Machine-learning estimates, not calculations

Task: estimate the surrogate r²SCAN+rVV10 result for P6<sub>3</sub>/mcm Sc<sub>5</sub>Ge<sub>3</sub>(10-10)/Cmcm TaB(010).
Answer: work of separation 3.95 J/m²

Task: estimate the surrogate r²SCAN+rVV10 result for Fm-3m ZrN(100)/R-3m RbHoO<sub>2</sub>(10-14) (remark: this method failed a lab check: work of separation).
Answer: work of separation 1.37 J/m²

Task: estimate the surrogate r²SCAN+rVV10 result for Fm-3m LaS(100)/Pm-3m KZnF<sub>3</sub>(110) (remark: this method failed a lab check: work of separation).
Answer: work of separation 1.07 J/m²

Task: estimate the surrogate r²SCAN+rVV10 result for Fm-3m Pt(100)/P2<sub>1</sub>3 PdGa(100).
Answer: work of separation 3.67 J/m²